{"formula": "In0.125Al0.25Ga0.625As0.25P0.25Sb0.5/In0.4375Al0.5625As on GaAs(001)", "xc": "ML-HSE06 + SOC", "remark": "this method failed a lab check", "valence band discontinuity ΔEv (positive if higher in In0.125Al0.25Ga0.625As0.25P0.25Sb0.5) [eV]": 0.66}
{"formula": "InAs0.3125P0.6875/In0.5625Al0.4375As on In0.5Al0.5As0.5625P0.4375(001)", "xc": "ML-HSE06 + SOC", "remark": "this method failed a lab check", "valence band discontinuity ΔEv (positive if higher in InAs0.3125P0.6875) [eV]": -0.02}